Estimates, from a fitted model

Table. ML-estimated elastic constant c12 [GPa].
Tb0.05Yb0.95PO4 = 23.1
Hf0.45Y0.55O1.909 = 106
Na0.9O0.1 = 8.0
CaCsI3 = 7.7
Cr0.15Fe2.775Ca0.081Mg0.069Al1.9Si3O12 = 113
cubic V1.43Pt2.57 [Pm-3m] = 159
K3SeS3N = 12.1